Approximate values from a learned model for materials that may not exist (not calculations).

[ML-r2SCAN+rVV10 with HSE06 band edges] film of P312 SrGeTeO6 (11-22) on F-43m InAs (110): valence-band offset (film minus the substrate) = -3.31 eV
[ML-r2SCAN+rVV10 with HSE06 band edges] film of Pm-3m KMgF3 (100) on Fm-3m MgO (100): valence-band offset (film minus the substrate) = -3.46 eV